These calculated values have been blurred a little, so none is exact.

If approximate r2SCAN meta-GGA is used for vacancy-assisted diffusion of substitutional Be on Zn sites in ZnO (zinc(II) oxide) (-2 charge state), the resulting highest saddle-point energy for solute jumps is about 1.4 eV.
The Eb for neutral defects (isolated defects minus complex) that approximate HSE06 hybrid DFT assigns to the vacancy-La pair (v_Al–La_Al) in alpha-aluminum oxide (No. 167) (remark: La_Al–v_Al(0) can rearrange into a lower defect; the host may rearrange around La_Al–v_Al(0); La_Al–v_Al can rearrange into a lower defect; v_Al can rearrange into a lower defect) is 2.7 eV.
The value we adopt for the approximate r2SCAN (Ansatz, on VASP's structure) impurity segregation energy from the bulk of P for Si in plane 4 (site 1, with 4 Si as neighbours) at a contact of amorphous Ti0.33Si0.67 on Si, sample 3 is -0.3 eV.
The approximate r2SCAN meta-GGA Eb for (Hf_La–v_La)^{-2} from Hf_La^{+1} + v_La^{-3} (isolated defects minus complex) for the vacancy-Hf pair (v_La–Hf_La) in hexagonal lanthana is about 1.1 eV.
The approximate r2SCAN meta-GGA value of the interface segregation energy with respect to a bulk-like site in Al0.25Ga0.75As for Be in place of Al or Ga at the interface of Al0.25Ga0.75As on GaAs(001) (0.78×10¹⁴ per cm²) is about -0.02 eV.
Approximate HSE06 hybrid DFT (+2/+1) level relative to the valence band maximum for the N-La pair (N_O–La_Zr) in monoclinic ordered Hf0.5Zr0.5O2 (No. 7, ordered arrangement of the alloy atoms): 1.43 eV.
Within the approximate r2SCAN meta-GGA approximation, the vacancy formation energy for vacancy-assisted diffusion of substitutional Ge on Nb sites in Nb (niobium metal) takes the value about 3.09 eV.
The approximate r2SCAN+rVV10 with HSE06 band edges value of the conduction band lineup (BeO measured from AlGaN2) for the BeO(10-10)/AlGaN2(010) [wurtzite (10-10)] interface is about 3.66 eV.
For a system consisting of vacancy-assisted diffusion of substitutional Hf on Ga sites in GaP (gallium(III) phosphide) (-2 charge state), the approximate r2SCAN meta-GGA highest saddle-point energy for solute jumps is 0.17 eV.
According to approximate r2SCAN with HSE06 band edges, the hole injection barrier for AlN(000-1) covered by Au3Cu (remark: this method failed its lab check) equals about 0.91 eV.
Property: valence band lineup (CuAlO2 measured from GeS); system: the hexagonal CuAlO2(10-10)/GeS(100) interface; approximate r2SCAN+rVV10 with HSE06 band edges value: about -0.9 eV.
In the approximate r2SCAN (VASP, relaxed) description of B for Si in plane 4 (site 1, with 4 Si as neighbours) at a contact of amorphous Zr0.50Si0.50 on Si, sample 3, the impurity segregation energy from the bulk is -0.54 eV.
What does approximate r2SCAN meta-GGA give for the grain boundary segregation free energy of potassium in cobalt at 400 K? about -2.41 eV.
Modelling Sc substituting for Al or Ga at the Al0.25Ga0.75N/GaN(0001) interface (incorporated dose: 2.85x10^14 at/cm2) with approximate r2SCAN meta-GGA, one finds that the interface segregation energy with respect to a bulk-like site in GaN is -0.02 eV.
Modelling the Si0.5Ge0.5/Si(001) heterojunction with C on an interfacial Ge or Si site (incorporated dose: 1.69x10^14 at/cm2) (remark: the alloy is an ordered stand-in) with approximate r2SCAN meta-GGA, one finds that the interface segregation energy with respect to a bulk-like site in Si0.5Ge0.5 is about -0.16 eV.
For Li in W at 700 K, the approximate r2SCAN meta-GGA grain boundary segregation energy for the lowest-energy site is -1.21 eV.
For Au_i migration in orthorhombic disilicon dinitride oxide (No. 36, +1 charge state), the migration energy along [0 0 1] expected from approximate r2SCAN meta-GGA is 0.57 eV.
